Predictions of a model fitted to DFT for real and hypothetical materials.

a-Si0.49C0.51 (mass density 2.043 g cm⁻³) by ML-r²SCAN+rVV10 (remark: a learned potential made the glass) => energy of formation from the elements 0.38 eV atom⁻¹
barium tantalum sulfide (BaTa3S7) [P-6, No. 174] by ML-r²SCAN+rVV10 => bulk modulus B 49.7 GPa
sodium barium oxide (NaBaO2) [C2/m, No. 12] by ML-DFT-HSE06 => high-frequency relative permittivity 3.07
a-Si76H12O7Mo5 (mass density 1.809 g cm⁻³) by ML-DFT-r2SCAN (remark: a learned potential made the glass) => dielectric constant κ (static) 11.7
Be2SnSiP4 [I-4], (100) surface by an ML model of the study of adsorption in HSE06 (starting from r²SCAN's structures) => sulfur adsorption energy calculated with the HSE06 hybrid functional -1.73 eV
Te6Pt2Au3 [P-1, No. 2] by ML-DFT-r2SCAN => plasma frequency ωp 2.78 eV
LaLu14Zr7BO38 [C2/m, No. 12] by ML-DFT-HSE06 => static dielectric constant ε0 16.4
MoAsTe2 [P-3m1, No. 164] by ML-GW (G0W0 from r²SCAN) => estimated band gap 0.92 eV
intermetallic Pd2Ga3 (01-12) surface [P-3m1, No. 164] by ML-DFT-r2SCAN => electron work function 4.56 eV
VBAl2 (112) surface [I4/mmm, No. 139] by ML-DFT-r2SCAN => r²SCAN adsorption energy of H -0.62 eV
a-Ga50Se29Ge21 by ML-r²SCAN+rVV10 (remark: a learned potential made the glass) => density 5.09 g/cm3
C24H20O4PNb [I-4] by ML-r²SCAN+rVV10 => mh* 15.1 m₀